These calculated values have been blurred a little, so none is exact

monoclinic hafnium oxide (space group P21/c), pair made of a substitutional Lu impurity at the Hf site and a substitutional Zr impurity at the Hf site (Lu_Hf–Zr_Hf) / approximate HSE06 / binding energy of the complex (neutral defects, positive = bound): -0.03 eV